formula  functional  electron Schottky barrier [eV]
Re(0001)–Ga2O3(11−20) (corundum structure) interface  ML-r2SCAN+rVV10 with HSE06 band edges  0.83
K(110)–MgGa2O4(001) (spinel structure) interface  ML-r2SCAN+rVV10 with HSE06 band edges  0.22
La(111)–SnO(001) (litharge structure) interface  ML-r2SCAN+rVV10 with HSE06 band edges  -0.35
Sn(100)–LiCl(110) (rock salt structure) interface  ML-r2SCAN+rVV10 with HSE06 band edges  4.08
Cd(0001)–CaZrO3(001) (orthorhombic perovskite structure) interface  ML-r2SCAN+rVV10 with HSE06 band edges  1.79
Cr(110) on BaSO4(100) (baryte structure)  ML-r2SCAN+rVV10 with HSE06 band edges  2.86
Pd(001) on B2O3(01−11) (trigonal boria structure)  ML-r2SCAN+rVV10 with HSE06 band edges  3.62
CuZn(110)–AlN(10−10) (wurtzite structure) interface  ML-r2SCAN+rVV10 with HSE06 band edges  3.08
Ba(110) on PbWO4(101) (scheelite structure)  ML-r2SCAN+rVV10 with HSE06 band edges  0.65
Sn(100)–BN(110) (zinc blende structure) interface  ML-r2SCAN+rVV10 with HSE06 band edges  2.29
Ni(111)–CaWO4(112) (scheelite structure) interface  ML-r2SCAN+rVV10 with HSE06 band edges  1.42
Cu(001)–HfGeO4(001) (scheelite structure) interface  ML-r2SCAN+rVV10 with HSE06 band edges  1.74
Pb(111)–TiO2(100) (rutile structure) interface  ML-r2SCAN+rVV10 with HSE06 band edges  0.31
Ti(0001)–Mg-terminated KMgF3(001) (cubic perovskite structure) interface  ML-r2SCAN+rVV10 with HSE06 band edges  3.09
Cu(111)–BP(110) (zinc blende structure) interface  ML-r2SCAN+rVV10 with HSE06 band edges  1.29
Ni(111) on SrF2(111) (fluorite structure)  ML-r2SCAN+rVV10 with HSE06 band edges  3.50